Predictions of a model fitted to DFT for real and hypothetical materials (not calculations).

NaInP2S7 (C2, monoclinic) / ML-r2SCAN, quasi-harmonic to first order / αV/3 at 300 K (r2SCAN) 19.0 ×10⁻⁶ K⁻¹
Ca14ZnRh4 (P-43m, cubic) / ML-r²SCAN / average linear thermal expansion coefficient at 300 K 15.7 ×10⁻⁶ K⁻¹
FeCo2Te3AuO11 (P21/m, monoclinic) / ML-r2SCAN+U / average linear thermal expansion coefficient at 300 K 9.1 ×10⁻⁶ K⁻¹
Nb5Fe4Co (C2/m, monoclinic) / ML-r2SCAN, quasi-harmonic to first order / αV/3 at 300 K (r2SCAN) 6.9 ×10⁻⁶ K⁻¹